Estimated by a model fitted to DFT

Within ML-estimated HSE, diffusion of interstitial Cr in polar orthorhombic HfO₂ in Pca2₁, no. 29 (charge state +2) is found to have a migration barrier of 2.75 eV.